formula; symmetry; system; method; remark; result
CaZnSiP2Te(10-17) slab; R3m, no. 160; -; ML-DFT (r2SCAN); -; surface energy per unit area 0.4 J m⁻²
amorphous Al2O3–La2O3–ZrO2 (51.3 mol% Al2O3, 22.6 mol% La2O3, 26.1 mol% ZrO2); -; -; ML-r2SCAN+rVV10; a learned potential made the glass; formation energy -3.5 eV per atom
amorphous Ca61Zr18Pd15Ti6; -; -; ML-DFT (r2SCAN); "a learned potential made the glass; the modulus is about 15% above a fully relaxed glass's"; Young's modulus 25 GPa
P21/c LaVO4(010) on P-3m1 CaMg2N2(10-11); -; -; ML-r2SCAN+rVV10; this method failed a lab check; work of separation per unit area 0.8 J m⁻²
Ag2SbTeS4; C2/c; -; ML-hybrid DFT (HSE06); -; predicted bandgap energy 0.0 eV
Hg2AsCl2; C2/m; -; ML-r2SCAN+rVV10; -; hole effective mass m_h* 0.9 m_0
Li8N2Te; I41md; Zn on Li's site, in the growth that favours it most; ML-r2SCAN with HSE06 band edges; further charges may be stable; midgap formation energy 1.0 eV
MnAs2Se4; C2/m; -; ML-r2SCAN+rVV10; -; hole effective mass m_h* 1.0 m_0
amorphous Sb44Ge12As44; -; -; ML-r2SCAN+rVV10; a learned potential made the glass; Young's modulus 35 GPa
Ga2SiTe(001) slab; I-42d, no. 122; from the bulk band edges; ML-hybrid DFT (HSE06); -; IP 4.8 eV
Na2Li2PuSe4; C2/m, no. 12; -; ML-r2SCAN+rVV10; -; electron band mass 9 m_0
Bi(SeO3)Br; P21/m, no. 11; Br_{i} center, at the defect's most favorable μ limit; ML-r2SCAN with HSE06 band edges; further charges may be stable; midgap formation energy 1.7 eV